Rough figures, taken from calculations and perturbed at random

* ordered Hf0.5Zr0.5O2 [#7], complex of an O vacancy defect and a Sr-for-Hf substitution, chemically ordered alloy: approximate DFT-HSE06 association energy (isolated defects minus complex) for Fermi energy at the conduction band edge -0.09 eV
* monoclinic HfO2 [P21/c], S on O's site next to Zr on Hf's site: approximate DFT-HSE06 association energy (isolated defects minus complex) for Fermi energy at the conduction band edge 0.41 eV
* rhombohedral lanthanum aluminate, O vacancy defect: approximate DFT-HSE06 charge-state transition level (+1/0) referenced to the VBM 4.12 eV
* diamond (carbon), complex of a C self-interstitial and a Sn substitutional: approximate DFT-HSE06 (remark: Sn_C–C_i(+1) may not be converged; Sn_C–C_i(0) may not be converged) charge-state transition level (+1/0) referenced to the VBM 0.58 eV
* gallium phosphide [#216], vacancy-mediated As diffusion on the P sublattice, zinc-blende, q=+1: approximate DFT-HSE06 energy barrier for three-dimensional migration 2.83 eV
* baddeleyite (zirconia), complex of a Ta-for-Zr substitution and a Sc-for-Zr substitution: approximate DFT-HSE06 charge-state transition level (+2/+1) referenced to the VBM 0.09 eV
* alpha-SnO [P4/nmm], Ga on Sn's site next to Na on Sn's site: approximate DFT-HSE06 association energy (isolated defects minus complex) for Fermi energy at the valence band edge 0.45 eV
* w-aluminum nitride, complex of a N vacancy defect and a Sc-for-Al substitution: approximate DFT-HSE06 association energy (isolated defects minus complex) for Sc_Al× + v_N′′ ⇌ (Sc_Al-v_N)′′ 1.65 eV
* IGZO [#10], F_i diffusion, ordered crystalline, q=-1: approximate DFT-r2SCAN migration energy along [0 1 0] 1.24 eV
* α-Al2O3 [R-3c], Hf on Al's site next to Zn on Al's site: approximate DFT-HSE06 (remark: Hf_Al–Zn_Al(-2) is lower with its parts further apart) charge-state transition level (-1/-2) under the CBM 0.11 eV